# Approximate values from a learned model for possibly hypothetical materials (not first-principles results)

| Compound | Symmetry | Theory | Birefringence at 589 nm |
|---|---|---|---|
| Nb$_2$V$_8$N$_{12}$O$_7$ | C2/m | ML-r2SCAN shifted to the HSE06 gap | 0.8 |
| RuSb$_4$Br$_2$ | C2/m | ML-r2SCAN+rVV10 shifted to the HSE06 gap | 0.7 |
| BaPbAs$_2$O$_8$ | Iba2 | ML-r2SCAN shifted to the HSE06 gap | 0.07 |
| H21WC18N5O7 | P-1 | ML-r2SCAN+rVV10 shifted to the HSE06 gap | 0.4 |
| Cs$_6$LiBr$_5$ | C2/m | ML-r2SCAN+rVV10 shifted to the HSE06 gap | 0.008 |
| Ta4Rh5Sb5 | I-4 | ML-r2SCAN shifted to the HSE06 gap | 0.05 |
| LaCo$_2$AlO$_5$ | P2$_1$ | ML-r2SCAN+U shifted to the HSE06 gap | 0.03 |
| Na5YMo4O16 | I41/a | ML-r2SCAN shifted to the HSE06 gap | 0.006 |
| Cd9Fe3CoO13 | P-1 | ML-r2SCAN+U shifted to the HSE06 gap | 0.11 |
| gallium sesquisulfide | Cc | ML-r2SCAN shifted to the HSE06 gap | 0.04 |
| AcInMoO$_6$ | P312 | ML-r2SCAN shifted to the HSE06 gap | 0.05 |
| C28H20EuN8O12 | C2 | ML-r2SCAN+rVV10 shifted to the HSE06 gap | 0.4 |